Predictions of a model fitted to DFT for real and hypothetical materials (not simulated directly):

MgAlCu2GeS5 [P-1], at 300 K
functional: ML-DFT (r2SCAN)
cutoff frequency for 50% of the phonon heat transport: 37 cm-1

rhombohedral CrFeScP₃O₁₂ [R3c, no. 161], 300 K
functional: ML-r2SCAN+U
cutoff frequency for 50% of the phonon heat transport: 61 cm-1

AgScS2 [I-42d], at 300 K
functional: ML-DFT (r2SCAN)
cutoff frequency for 50% of the phonon heat transport: 29 cm-1

monoclinic MoCr₇Mg₇Ra₇F₅₃ [Cm, no. 8], 300 K
functional: ML-r2SCAN+U
cutoff frequency for 50% of the phonon heat transport: 35 cm-1